A fitted model's guesses for possibly hypothetical materials:

Calculations on the P6_3/mmc Ti2AlC(0001)/P3_121 GeO2(10-11) contact with ML-r²SCAN+rVV10 with HSE06 band edges (remark: this method failed a lab check) yield an n-type Schottky barrier height of 0.11 eV.
Calculations on the Fd-3m ZrW2(100)/Pm-3m LaAlO3(110) contact with ML-r²SCAN+rVV10 with HSE06 band edges (remark: this method failed a lab check) yield an n-type Schottky barrier height of 0.76 eV.
With ML-r²SCAN+rVV10 with HSE06 band edges, we obtain for the P2_13 CoSi(100)/Cmc2_1 Ge2ON2(110) contact (remark: this method failed a lab check) an n-type Schottky barrier height of 1.68 eV.
Calculations on Im-3m Li(100) on I-42m Cu2ZnGeS4(110), fit 2 with ML-r²SCAN+rVV10 with HSE06 band edges (remark: this method failed a lab check) yield an n-type Schottky barrier height of 0.39 eV.
With ML-r²SCAN+rVV10 with HSE06 band edges, we obtain for the P6/mmm LaGa2(10-11)/R-3m CdCl2(0001) contact (remark: this method failed a lab check) an n-type Schottky barrier height of 0.14 eV.
With ML-r²SCAN+rVV10 with HSE06 band edges, we obtain for the Fm-3m Co(100)/Pmn2_1 Cu3PSe4(010) contact (remark: this method failed a lab check) an n-type Schottky barrier height of 0.62 eV.
With ML-r²SCAN+rVV10 with HSE06 band edges, we obtain for the Fm-3m Pt(100)/C2/c SrAl4O7(100) contact (remark: this method failed a lab check) an n-type Schottky barrier height of 2.83 eV.
Calculations on I4/mmm WSi2(101) on R-3m SmSI(0001) with ML-r²SCAN+rVV10 with HSE06 band edges (remark: this method failed a lab check; 4f levels left out) yield an n-type Schottky barrier height of 1.28 eV.
Calculations on the P6_3/mmc Tb(0001)/Pnma YScO3(001) contact with ML-r²SCAN+rVV10 with HSE06 band edges (remark: this method failed a lab check; 4f levels left out) yield an n-type Schottky barrier height of 1.92 eV.
With ML-r²SCAN+rVV10 with HSE06 band edges, we obtain for the Fm-3m Rh(110)/Ibam SiSe2(010) contact (remark: this method failed a lab check) an n-type Schottky barrier height of 1.23 eV.
With ML-r²SCAN+rVV10 with HSE06 band edges, we obtain for the Fd-3m LaRh2(110)/Ima2 Ca2Al2O5(010) contact (remark: this method failed a lab check) an n-type Schottky barrier height of 1.68 eV.
With ML-r²SCAN+rVV10 with HSE06 band edges, we obtain for Fm-3m Al(100) on R-3c GaF3(10-14) (remark: this method failed a lab check) an n-type Schottky barrier height of 1.27 eV.
Calculations on Pm-3m Fe4N(110) on Pm-3m SrZrO3(100), fit 4 with ML-r²SCAN+rVV10 with HSE06 band edges (remark: this method failed a lab check) yield an n-type Schottky barrier height of 1.71 eV.
With ML-r²SCAN+rVV10 with HSE06 band edges, we obtain for the Fd-3m PrMg2(100)/Ia-3d Y3Al5O12(100) contact, coincidence cell 2 (remark: this method failed a lab check; 4f levels left out) an n-type Schottky barrier height of 1.10 eV.
With ML-r²SCAN+rVV10 with HSE06 band edges, we obtain for the Fm-3m Rh(110)/Fm-3m RbH(100) contact (remark: this method failed a lab check) an n-type Schottky barrier height of 0.40 eV.
With ML-r²SCAN+rVV10 with HSE06 band edges, we obtain for the Pm-3m SrMg(100)/Fm-3m LiF(100) contact (remark: this method failed a lab check) an n-type Schottky barrier height of 4.28 eV.